Predictions of a model fitted to DFT for known or invented materials

ML-DFT-r2SCAN predicts that amorphous Ba46Zr29Hf25 oxide (remark: a learned potential made the glass) has a static relative permittivity εr of 17.
ML-DFT-r2SCAN gives non-crystalline hafnium yttrium lanthanum oxynitride (Y/(Hf+Y+La) = 0.23, La/(Hf+Y+La) = 0.11, N/(N+O) = 0.39) (remark: a learned potential made the glass) a static relative permittivity εr of 23.
ML-DFT-r2SCAN gives non-crystalline Nb0.19Te0.09Se0.72 (remark: a learned potential made the glass) a static relative permittivity εr of 15.
ML-DFT-r2SCAN predicts that amorphous Zn85B12Si3 oxynitride with 23% N (remark: a learned potential made the glass) has a static relative permittivity εr of 12.
ML-DFT-r2SCAN gives amorphous Se55Ag45 oxide (remark: a learned potential made the glass) a static relative permittivity εr of 14.
ML-DFT-r2SCAN predicts that non-crystalline Al0.48Zr0.45Hf0.07O1.76 (remark: a learned potential made the glass) has a static relative permittivity εr of 16.
ML-DFT-r2SCAN predicts that amorphous W78P22 oxide (remark: a learned potential made the glass) has a static relative permittivity εr of 10.
ML-DFT-r2SCAN gives non-crystalline Hf0.18P0.34S0.48 (remark: a learned potential made the glass) a static relative permittivity εr of 12.
ML-DFT-r2SCAN predicts that non-crystalline N–Te (10 at.% N and 90 at.% Te, 2.329 g/cc) (remark: a learned potential made the glass) has a static relative permittivity εr of 34.
ML-DFT-r2SCAN predicts that non-crystalline HfTaOx (Hf:Ta = 97:3) (remark: a learned potential made the glass) has a static relative permittivity εr of 19.
ML-DFT-r2SCAN gives non-crystalline Nb0.75Mg0.25O2.125 (remark: a learned potential made the glass) a static relative permittivity εr of 20.
ML-DFT-r2SCAN predicts that non-crystalline Ta0.54Zr0.27Hf0.19O2.27 (remark: a learned potential made the glass) has a static relative permittivity εr of 20.
ML-DFT-r2SCAN predicts that non-crystalline B-H-C (30 at.% H and 29 at.% C, balance B, 2.203 g/cc) (remark: a learned potential made the glass) has a static relative permittivity εr of 10.
ML-DFT-r2SCAN predicts that non-crystalline Sn0.39In0.25Zn0.19Ga0.17O1.6 (remark: a learned potential made the glass) has a static relative permittivity εr of 15.
ML-DFT-r2SCAN gives non-crystalline Si0.48Nb0.26Al0.26Ox (remark: a learned potential made the glass) a static relative permittivity εr of 6.9.
ML-DFT-r2SCAN gives non-crystalline silicon zirconium oxynitride (Zr/(Si+Zr) = 0.08, N/(N+O) = 0.22) (remark: a learned potential made the glass) a static relative permittivity εr of 5.5.
ML-DFT-r2SCAN predicts that non-crystalline Ta0.72Bi0.28O2.22 (remark: a learned potential made the glass) has a static relative permittivity εr of 23.
ML-DFT-r2SCAN gives non-crystalline germanium calcium oxynitride (Ca/(Ge+Ca) = 0.15, N/(N+O) = 0.52) (remark: a learned potential made the glass) a static relative permittivity εr of 11.
ML-DFT-r2SCAN gives non-crystalline Si0.82Li0.09B0.09O1.82 (remark: a learned potential made the glass) a static relative permittivity εr of 4.2.
ML-DFT-r2SCAN gives non-crystalline indium silicon oxynitride (Si/(In+Si) = 0.5, N/(N+O) = 0.46) (remark: a learned potential made the glass) a static relative permittivity εr of 13.
ML-DFT-r2SCAN predicts that amorphous Ge34La34Cu32 oxide (remark: a learned potential made the glass) has a static relative permittivity εr of 16.
ML-DFT-r2SCAN gives non-crystalline Hf0.42Te0.37Se0.21 (remark: a learned potential made the glass) a static relative permittivity εr of 19.
ML-DFT-r2SCAN predicts that non-crystalline zirconium silicon oxynitride (Si/(Zr+Si) = 0.45, N/(N+O) = 0.5) (remark: a learned potential made the glass) has a static relative permittivity εr of 18.
ML-DFT-r2SCAN predicts that non-crystalline Y0.79Al0.21O1.5 (remark: a learned potential made the glass) has a static relative permittivity εr of 17.
ML-DFT-r2SCAN predicts that non-crystalline Zn0.58Sn0.28W0.09Zr0.05O1.51 (remark: a learned potential made the glass) has a static relative permittivity εr of 15.
ML-DFT-r2SCAN gives non-crystalline Nb0.55Ta0.45O2.5 (remark: a learned potential made the glass) a static relative permittivity εr of 22.
ML-DFT-r2SCAN predicts that amorphous Si53Ca24Al23 oxide (remark: a learned potential made the glass) has a static relative permittivity εr of 6.8.
ML-DFT-r2SCAN predicts that amorphous Cr63Si29H8 at 2.537 g/cm³ (remark: a learned potential made the glass) has a static relative permittivity εr of 16.
ML-DFT-r2SCAN gives non-crystalline K0.69Si0.31O0.965 (remark: a learned potential made the glass) a static relative permittivity εr of 8.
ML-DFT-r2SCAN gives non-crystalline Zr0.56Nb0.44O2.22 (remark: a learned potential made the glass) a static relative permittivity εr of 24.
ML-DFT-r2SCAN gives non-crystalline P0.74Zn0.18Al0.08O2.15 (remark: a learned potential made the glass) a static relative permittivity εr of 5.4.
ML-DFT-r2SCAN predicts that non-crystalline Sn0.38In0.32Ga0.3O1.69 (remark: a learned potential made the glass) has a static relative permittivity εr of 14.